ML-r2SCAN+U gives LiPuUF8 (I-4) a predicted least direct gap of 0.69 eV.

ML-r2SCAN+rVV10 gives BaCu2Sb4 (Fddd) an elastic constant (C44) of 22.5 GPa.